All results below come from a machine-learned surrogate that estimates what the named method would give; none is a calculation or measurement. Some random noise has been added.

Going by ML-estimated HSE, the pair binding energy for neutral defects (isolated defects minus complex) for the zinc-boron pair (Zn_i–B_i) in zinc blende ZnS should be 1.7 eV.
[ML-estimated HSE] The binding energy Eb (positive means attraction) for neutral pair from neutral constituents for a Cl_{i}-Ta_{i} pair in α-tin(II) oxide is about 0.48 eV.
With exchange and correlation described by ML-estimated HSE, the binding energy (isolated defects minus complex) for neutral pair from neutral constituents for a complex of a Sc atom occupying an In lattice site and an O atom occupying a P lattice site (ScIn–OP) in zincblende indium phosphide (F-43m, No. 216) is 1.0 eV.
Going by ML-estimated HSE, the association energy for neutral defects (positive = bound) for the hafnium–sodium complex (Hf(Al)–Na(i)) in zinc blende AlAs (F-43m, No. 216) should be 0.9 eV.
Within the ML-estimated HSE approximation, the binding energy for one titanium atom adsorbed on the sheet as a nearest neighbour of the boron adatom in ML MoS2 (remark: all defects neutral) takes the value 3.2 eV.
The ML-estimated HSE functional places the binding energy (positive if they attract) (between neutral defects) for Ta_i–Cu_i in baddeleyite (ZrO2) at -0.3 eV.
At the ML-estimated HSE level, the association energy (positive = bound) for neutral defects for a vacancy–Mn defect pair (Va_As–Mnᵢ) in CuAu-I ordered As₂GaIn (ordered alloy structure) is 1.25 eV.
Our ML-estimated HSE estimate of the binding energy of the complex (neutral defects, energy released on pairing) for the complex formed by O on the As site and Au on the Al site in aluminum arsenide is 2.5 eV.
Turning to a pair of adjacent defects in ML MoS2 comprising an extra hydrogen atom on the monolayer and an adsorbed hydrogen atom (remark: all defects neutral), the ML-estimated HSE defect-defect binding energy amounts to about 2.42 eV.
